Estimated by a model fitted to DFT

According to surrogate r²SCAN+rVV10, calcium metaantimonate (10-12)/strontium telluride (100) has an interfacial work of separation of 0.78 J/m².
According to surrogate r²SCAN+rVV10, indium antimonide (100)/Ca₃SiO(100) has an interfacial work of separation of 1.25 J/m².
At the surrogate r²SCAN+rVV10 level, platinum(100)/niobium arsenide (103) shows an interfacial work of separation of 3.62 J/m².
At the surrogate r²SCAN+rVV10 level, a titanium nitride (001)/rhenium diboride (10−10) (rhenium diboride structure) stack (remark: this method has passed no lab check, and failed one on pairs that react) shows an interfacial work of separation of 2.49 J/m².
According to surrogate r²SCAN+rVV10, TiPtSn(110)/Cs₂P₃(111) has an interfacial work of separation of 1.04 J/m².
According to surrogate r²SCAN+rVV10, a ruthenium(0001)/magnesium aluminate (001) (spinel structure) stack (remark: this method failed a lab check: a work of adhesion's change between two substrates) has an interfacial work of separation of 1.02 J/m².
At the surrogate r²SCAN+rVV10 level, Ir(001) on AlF3(10−10) (rhombohedral trifluoride structure) (remark: this method failed a lab check: a work of adhesion's change between two substrates) shows an interfacial work of separation of 0.28 J/m².
At the surrogate r²SCAN+rVV10 level, Pm-3m NdCd(111) on I4/mcm Hf2Si(001) shows an interfacial work of separation of 2.71 J/m².
According to surrogate r²SCAN+rVV10, BaAg₂(112)/TmIn₃(110) has an interfacial work of separation of 1.62 J/m².
At the surrogate r²SCAN+rVV10 level, Y₃Ge₄(001)/zirconium pentatelluride (021) shows an interfacial work of separation of 1.39 J/m².
At the surrogate r²SCAN+rVV10 level, P-3m1 MgI2(0001) on R-3c LaAlO3(0001) shows an interfacial work of separation of 0.27 J/m².
According to surrogate r²SCAN+rVV10, aluminum diboride (10-11)/Zr₅Al₃C(0001) has an interfacial work of separation of 3.82 J/m².
According to surrogate r²SCAN+rVV10, NdHg(100)/scandium monosulfide (100) has an interfacial work of separation of 1.81 J/m².
According to surrogate r²SCAN+rVV10, Ge₂ON₂(100)/zinc gallate (111) has an interfacial work of separation of 1.46 J/m².
According to surrogate r²SCAN+rVV10, nickel arsenide (10-11)/NbIr(100) has an interfacial work of separation of 3.71 J/m².
According to surrogate r²SCAN+rVV10, Fm-3m Al(110) on P4/mmm NbRu(101) has an interfacial work of separation of 3.32 J/m².
According to surrogate r²SCAN+rVV10, niobium(110)/CaZnF₄(001) (remark: this method failed a lab check: work of separation) has an interfacial work of separation of 1.67 J/m².
At the surrogate r²SCAN+rVV10 level, I4/mcm Ta2Ni(211) on Im-3m Nb(110) shows an interfacial work of separation of 4.62 J/m².
At the surrogate r²SCAN+rVV10 level, calcium hydride bromide (001)/sodium chloride (100) shows an interfacial work of separation of 0.34 J/m².
At the surrogate r²SCAN+rVV10 level, thulium(0001)/Zr₅Si₃(10-11) shows an interfacial work of separation of 2.86 J/m².
According to surrogate r²SCAN+rVV10, R-3m SrCN2(01-12) on F-43m ScAuSn(110) has an interfacial work of separation of 0.98 J/m².
According to surrogate r²SCAN+rVV10, molybdenum monoboride (001)/LaGa₂(0001) has an interfacial work of separation of 2.89 J/m².
At the surrogate r²SCAN+rVV10 level, Rb₂HgO₂(001)/ScNiSb(100) shows an interfacial work of separation of 0.86 J/m².
According to surrogate r²SCAN+rVV10, PaIr₃(100)/PrPt₂(111) has an interfacial work of separation of 4.48 J/m².
At the surrogate r²SCAN+rVV10 level, Ce(111) on MoSi-ended Mo3Si(001) (A15 structure) (remark: this method has passed no lab check, and failed one on pairs that react) shows an interfacial work of separation of 3.18 J/m².
At the surrogate r²SCAN+rVV10 level, an iridium(111)/S-ended Ti₂SC(0001) (211 MAX structure) stack (remark: this method has passed no lab check, and failed one on pairs that react) shows an interfacial work of separation of 1.88 J/m².
At the surrogate r²SCAN+rVV10 level, CuAl(001)/tungsten carbide (10-10) shows an interfacial work of separation of 3.63 J/m².
According to surrogate r²SCAN+rVV10, Ru₂B₃(10-11)/Hf₃AlN(001) has an interfacial work of separation of 4.53 J/m².
At the surrogate r²SCAN+rVV10 level, arsenic(0001)/TmAu(110) shows an interfacial work of separation of 1.62 J/m².
At the surrogate r²SCAN+rVV10 level, yttrium phosphate (100)/lutetium orthovanadate (100) shows an interfacial work of separation of 1.88 J/m².
At the surrogate r²SCAN+rVV10 level, tetrairon nitride (111)/calcium dialuminate (100) (remark: this method failed a lab check: work of separation) shows an interfacial work of separation of 1.52 J/m².
At the surrogate r²SCAN+rVV10 level, ZrIr₃(100)/niobium gallium carbide (0001) shows an interfacial work of separation of 6.64 J/m².